Estimated by a model fitted to DFT

Formula & Functional & Remark & Work of separation [J/m²] \\
\hline
rhodium(001)/rhombohedral MoB2-type molybdenum diboride (10−14) & ML-predicted r2SCAN+rVV10 & this method has passed no lab check, and failed one on pairs that react & 4.49 \\
P6/mmm yttrium disilicide (10-11) deposited on P2_1/c molybdenum dioxide (010) & ML-predicted r2SCAN+rVV10 & - & 1.52 \\
P6/mmm LaZn5(0001) deposited on Fm-3m palladium(111) & ML-predicted r2SCAN+rVV10 & - & 4.09 \\
Pbca hafnium oxide (010) deposited on Fm-3m barium sulfide (100) & ML-predicted r2SCAN+rVV10 & - & 0.94 \\
Pt3Sn(111)/Ta-ended ε-Fe2N-type ditantalum nitride (10−11) & ML-predicted r2SCAN+rVV10 & this method has passed no lab check, and failed one on pairs that react & 4.72 \\
C2/m magnesium metavanadate (001) deposited on Pnma dicalcium germanide (001) & ML-predicted r2SCAN+rVV10 & - & 1.61 \\
Pm-3m strontium titanate (110) deposited on Pm-3m potassium zinc fluoride (100) & ML-predicted r2SCAN+rVV10 & - & 1.07 \\
P6/mmm SrPd5(11-21) on Immm Nb3B4(001) & ML-predicted r2SCAN+rVV10 & - & 3.89 \\
calcium(111)/anti-CdI2-type tantalum hemicarbide (0001) & ML-predicted r2SCAN+rVV10 & this method has passed no lab check, and failed one on pairs that react & 2.24 \\
Pm-3m ErMg(100) on P-3m1 CaI2(0001) & ML-predicted r2SCAN+rVV10 & this method failed a lab check: work of separation & 0.5 \\
AgMg(110)/TiAl-ended antiperovskite-type Ti3AlN(001) & ML-predicted r2SCAN+rVV10 & this method has passed no lab check, and failed one on pairs that react & 2.11 \\
Pnma titanium monosilicide (001) deposited on R-3m yttrium oxyfluoride (0001) & ML-predicted r2SCAN+rVV10 & this method failed a lab check: work of separation & 0.93 \\
Cmc2_1 Ge2ON2(100) deposited on Cmcm strontium pyrotantalate (010) & ML-predicted r2SCAN+rVV10 & - & 0.86 \\
Cmcm FeAl6(001) on P63/mmc Sr(10-10) & ML-predicted r2SCAN+rVV10 & - & 1.77 \\
P6_3/mmc Zr2N2S(0001) deposited on F-43m gallium nitride (110) & ML-predicted r2SCAN+rVV10 & - & 1.93 \\
I4_1/amd BaCu2O2(001) deposited on Fd-3m zinc gallate (100) & ML-predicted r2SCAN+rVV10 & - & 2.14 \\
I4/mcm strontium disulfide (001) deposited on Fm-3m mercuric fluoride (100) & ML-predicted r2SCAN+rVV10 & - & 2.45 \\
Pnma trinickel boride (001) deposited on P6_222 tantalum digermanide (10-10) & ML-predicted r2SCAN+rVV10 & - & 4.44 \\
Cmcm LaRh(001) deposited on Fd-3m silicon(100) & ML-predicted r2SCAN+rVV10 & this method failed a lab check: work of separation & 3.06 \\
Pm-3n trimolybdenum silicide (100) deposited on P4/mmm iron platinum (001) & ML-predicted r2SCAN+rVV10 & - & 4.47 \\
I-4 Zr3Te(101) deposited on Pnma copper antimony disulfide (001) & ML-predicted r2SCAN+rVV10 & this method failed a lab check: work of separation & 2.74 \\
Fm-3m Pd(111) on Cc Cu2GeS3(010) & ML-predicted r2SCAN+rVV10 & this method failed a lab check: work of separation & 2.06 \\
Pm-3m LaZn(110) deposited on Pm-3m thallium chloride (110) & ML-predicted r2SCAN+rVV10 & this method failed a lab check: work of separation & 1.18 \\
Pm-3m VIr3(110) deposited on Pm-3m PrMg(100) & ML-predicted r2SCAN+rVV10 & - & 4.19 \\